formula, symmetry, case, functional, remark, result
Cu7Ga, No. 229, -, ML-r2SCAN+rVV10, -, magnitude of the spin polarization at the Fermi level 4 %
Si4H6SN8, No. 9, -, ML-r2SCAN+rVV10 shifted to the HSE06 gap, -, optical anisotropy Δn (589 nm) 0.06
Sc3SiNi3B2Ir6, No. 47, -, ML-r2SCAN meta-GGA, -, (ρλ)_max (worst transport axis) 47 ×10⁻¹⁶ Ω m²
BaBPO5, No. 8, -, ML-r2SCAN meta-GGA, -, longitudinal e_max 0.3 C/m²
film of Ru(0001) on Al-terminated 211 MAX-type Ti2AlN(0001), -, -, ML-r2SCAN+rVV10, this method failed a lab check, work of adhesion (capped at twice the metal surface energy) 4.7 J/m^2
ScWMoN4, No. 31, -, ML-r2SCAN+rVV10, -, V/N 11 Å³/atom
C8H16CuN8S, No. 2, -, ML-r2SCAN+rVV10 shifted to the HSE06 gap, -, optical absorption coefficient for vertical transitions at a wavelength of 589 nm 0 per μm
Rb2VTe2S, No. 2, -, ML-r2SCAN+rVV10, -, energy separation to the next conduction band 0.3 eV
Fe7Ni21Pd3Au, No. 189, -, ML-r2SCAN meta-GGA, -, elastic constant C33 318 GPa
Ba3Co2Si4Ni2, No. 166, -, ML-r2SCAN meta-GGA, -, ε2 at 633 nm 11
La2Rh3As, R-3m, -, ML-DFT (PBEsol), -, V/N 18 Å³/atom
HfIrSi, No. 189, -, ML-r2SCAN meta-GGA, -, figure of merit ρ0λ 21 ×10⁻¹⁶ Ω m²
Be2Sn3O8, No. 186, evaluated at temperature T = 300 K, ML-r2SCAN+U, -, anharmonic phonon linewidth as a percentage of phonon frequency (weighted by heat capacity) 1.1
Sr2PtFeRu2, No. 47, -, ML-r2SCAN meta-GGA, -, quasi-static Q_LSPR (−ε1/ε2) at 633 nm 0.1
PdAgF5, No. 2, -, ML-r2SCAN meta-GGA, -, E_coh 3.0 eV per atom
RuNiF5, C2/c, -, ML-r2SCAN+U, -, magnetization M 0.00 μB/atom